{"formula": "Si9SnO20", "sg": "C2/m", "xc": "ML-DFT-HSE06", "ε∞": 2.40}
{"formula": "monolayer tin diselenide in contact with platinum(100)", "xc": "ML-r²SCAN+rVV10", "rigid work of separation [J/m^2]": 3.19}
{"formula": "scandium dihydride on InAlAs2(110)", "xc": "ML-r²SCAN with HSE06 band edges", "remark": "this method failed a lab check", "n-type Schottky barrier [eV]": 0.33}
{"formula": "P63/mmc Al5C3N(0001) on F-43m GaAs(110)", "xc": "ML-r²SCAN+rVV10 with HSE06 band edges", "valence band offset ΔEv (positive if lower in GaAs) [eV]": -0.12}